Crystal & Symmetry & System & Theory & Result \\
\hline
Fr$_2$Cs$_3$K$_5$W$_5$O$_{20}$ & I222 & - & ML-HSE & predicted band gap in the presence of spin-orbit coupling 5.63 eV \\
GaAgMo2O7F2 & C2/m & - & ML-r²SCAN & intensity of the strongest infrared line 2623 km/mol \\
Rb$_2$NbBr$_5$Cl & I4mm & - & ML-r2SCAN+SOC & r²SCAN bandgap including SOC 0.52 eV \\
CaCoGe$_3$ & I4mm & - & ML-r²SCAN & absorption cross section per unit volume of a small sphere in water from 700 to 1350 nm 4.54 μm²/μm³ \\
SrZn7O8 & P3m1 & at 300 K & ML-r²SCAN & median mean free path of heat carriers 28.1 nm \\
W2Se3S & P-6m2 & at 300 K & ML-r2SCAN+rVV10 & lattice thermal conductivity 56 W/mK \\
Ti$_2$MnCo$_3$ & P4/mmm & - & ML-r²SCAN & spin polarisation at the Fermi level 74 % \\
Cr$_2$NiGaO$_6$ & R3 & - & ML-r2SCAN+U and HSE06 & largest shear piezoelectric strain coefficient 5.9 pC/N \\